# Predictions of a model fitted to DFT (not first-principles results)

Q: What does ML-HSE give for O on Ge's site in Zn2GeSiAs4 [I-4] (remark: further charges may be stable)?
A: The (-/0) charge transition level above the VBM is 0.93 eV.

Task: estimate the ML-r²SCAN+rVV10 with HSE06 band edges result for the hexagonal CrSb(10-10)/chalcopyrite MgGeAs2(110) interface (remark: this method failed a lab check).
Answer: φBn 0.70 eV